Predictions of a model fitted to DFT for known or invented materials.

With ML-HSE06 hybrid DFT, we obtain for a vacant O site in rhombohedral Ca7ZrB6O18 (R-3) (remark: further charges may be stable) a (0/1+) level relative to the valence band maximum of 3.73 eV.

Calculations on a tetragonal AuGa4Ir(001) slab (I4/mcm) with ML-r2SCAN meta-GGA yield a work function φ of 4.40 eV.

Calculations on monoclinic C6H14N4 (P2_1/c) with ML-r²SCAN+rVV10 yield an average electron effective mass of 2.61 mₑ.

Calculations on a film of I-42d magnesium germanium phosphide (100) on Pmc2_1 InGaN2(010) [wurtzite (10-10)] with ML-r²SCAN+rVV10 with HSE06 band edges yield a valence band discontinuity ΔE_v (positive if higher in MgGeP2) of 0.92 eV.

With ML-RPBE, we obtain for the (10-10) surface of Ta3Te4 (P63/m) a RPBE adsorption energy of Cl of -2.29 eV.

Calculations on the InP0.8125As0.1875–InP0.1875As0.8125 heterointerface, (110) orientation, at the in-plane lattice constant of InAs with ML-HSE06 + SOC (remark: this method failed a lab check) yield a valence band discontinuity ΔE_v (positive if higher in InAs0.1875P0.8125) of -0.16 eV.

With ML-HSE06 + SOC, we obtain for Al0.0625In0.9375As0.5625Sb0.4375/Al0.25Ga0.75As0.0625Sb0.9375 on InP(001) (remark: this method failed a lab check) a conduction band discontinuity ΔE_c (positive if higher in Al0.25Ga0.75As0.0625Sb0.9375) of 0.77 eV.

Calculations on a monoclinic SnB12H12(10-1) slab (C2/c) with ML-r2SCAN meta-GGA yield a γ_surf of 0.07 J/m².

With ML-r²SCAN+U and HSE06, we obtain for monoclinic Bi2ScVO7 (P2_1) an ε(0) of 23.8.

Calculations on H at an interstitial site in orthorhombic Be2Te7Cl6 (Pnnm) with ML-r²SCAN+rVV10 with HSE06 band edges (remark: further charges may be stable) yield a (0/1+) level relative to the valence band maximum of 0.92 eV.

With ML-r²SCAN and r²SCAN+rVV10, we obtain for monoclinic Tl3SiTe3 (C2/c) an ε(0) of 27.6.

Calculations on zinc selenide (110) contacted by NbCr2 with ML-r²SCAN with HSE06 band edges (remark: this method failed a lab check) yield an electron injection barrier of 0.61 eV.